Output of a DFT surrogate for possibly hypothetical materials (not simulated directly):

Pb2Fe(VO4)2 (space group P-1) by ML-r2SCAN+U and HSE06 => electronic polarizability volume 25 Å³ per formula unit
tetragonal KAlSb3HS7 (space group P4/mmm) by ML-HSE06 hybrid DFT => electronic polarizability volume 49 Å³ per formula unit
monoclinic Ca3Al2Si3O12 (space group Cm) by ML-HSE06 hybrid DFT => electronic polarizability volume 21 Å³ per formula unit
monoclinic AgMgGaSe3 (space group Cm) by ML-r2SCAN and r2SCAN+rVV10 => electronic polarizability volume 23 Å³ per formula unit